Machine-learning estimates, not calculations

## MoP(101̄0) [P6̄m2] on Bi₂O₂Se(101) [I4/mmm]
ML-r2SCAN+rVV10 results
remark: this method failed a lab check: work of separation
work of separation: 0.86 J/m²

## FePt(101) [P4/mmm] on BaMg₂Sb₂(0001) [P3̄m1]
ML-r2SCAN+rVV10 results
remark: this method failed a lab check: work of separation
work of separation: 1.89 J/m²